{"compound": "Y5NiS4", "space_group": "I4/m", "method": "ML-DFT (r2SCAN)", "phonon-limited resistivity at 300 K [μΩ cm]": 72}
{"compound": "ZrPtAg", "space_group": "P-62c", "method": "ML-DFT (r2SCAN)", "phonon-limited resistivity at 300 K [μΩ cm]": 39.9}